Compound & Symmetry & Case & Theory & Remark & Result \\
\hline
non-crystalline C$_{62}$H$_{7}$Si$_{31}$ (density 2.428 g/cm³) & - & - & ML-r2SCAN with HSE06's shift & a learned potential made the glass; this method failed a lab check & index of refraction at 633 nm 2.79 \\
Sr$_{2}$AgPt$_{3}$Ge$_{4}$ & P$\bar{4}$m2, no. 115 & - & ML-r²SCAN & - & reflectance at 650 nm 65.2 % \\
Ti$_{3}$TaCo$_{2}$ & P4/mmm, no. 123 & - & ML-r²SCAN & - & elastic tensor component C$_{66}$ 65.1 GPa \\
As$_{8}$Ag$_{7}$BiO$_{24}$ & P4/mmm, no. 123 & - & ML-r2SCAN+U & - & magnetic moment 0.000 μ_B/atom \\
PuSbSi & P4/nmm & - & ML-r2SCAN+rVV10 & - & product of resistivity and electron mean free path along the most favourable axis 24.0 ×10⁻¹⁶ Ω m² \\
BiYCr2O6 & R3 & - & ML-r2SCAN+U & - & separation of the two highest valence bands in the VBM spin channel 0.083 eV \\
TlHgInTe4 & I-4 & at 300 K & ML-r2SCAN+rVV10 & - & κ$_{L}$,c 0.96 W/(m·K) \\
ZrCd$_{11}$P$_{24}$ & C222, no. 21 & - & ML-r2SCAN+rVV10 & - & mass density 4.34 g cm⁻³ \\
MgPbO$_{3}$ & R$\bar{3}$, no. 148 & missing oxygen atom (V$_{\mathrm{O}}$) & ML-r2SCAN, against HSE06's band edges & - & energy separation between the deepest defect level and the nearest band edge 0.87 eV \\
Mg3Co2Al & Fd-3m & - & ML-r²SCAN & - & transport spin polarization P$_{t}$ 49 % \\
V3Te4Mo3Se4 & P2/m & - & ML-r²SCAN & - & mass density 6.65 g cm⁻³ \\
Zr6ZnCoPd9Au3 & Pm & - & ML-r²SCAN & - & wavelength of the reflectance dip 549 nm \\
KHgCl3 & Cmc21 & - & ML-r2SCAN+rVV10 & - & valence band DOS mass 3.09 m_e \\
CuV$_{6}$Pd$_{15}$ & P2$_{1}$/m, no. 11 & - & ML-r²SCAN & - & lowest energy among non-FM spin configurations, referenced to FM -72 meV per magnetic atom \\
Al$_{2}$Si$_{2}$O$_{7}$ & I4$_{1}$/a, no. 88 & - & ML-r²SCAN & - & elastic tensor component C$_{66}$ 101.6 GPa \\
Cs$_{10}$Li$_{2}$H$_{3}$Cl$_{5}$O$_{5}$ & P$\bar{1}$, no. 2 & - & ML-r2SCAN+rVV10 & - & predicted hydrostatic deformation potential of the gap (dE_g/dlnV) -3.70 eV \\